Estimated by a model fitted to DFT

formula, symmetry, case, functional, migration barrier [eV]
SiC, P63mc, "Mn migration by the vacancy mechanism, 4H, on Si's site, paired with a vacancy of Si, charge +3", ML-estimated HSE06, 5.47
ZnSe, F-43m, "Fe migration by the interstitial mechanism, zinc-blende, charge 0", ML-predicted r2SCAN, 0.61
ZrO2, P42/nmc, "N migration by the vacancy mechanism, tetragonal, on O's site, paired with a vacancy of O, charge -1", ML-r2SCAN, 2.45